Na2RuO3 (space group C2/c), neutral Na vacancy, Na-rich by ML-r2SCAN meta-GGA → unrelaxed formation energy 2.9 eV
monoclinic NdPtAg (space group #3) by ML-r2SCAN meta-GGA (remark: probably metallic, and in good metals electrons carry most of the heat) → minimum lattice thermal conductivity 0.47 W/(m K)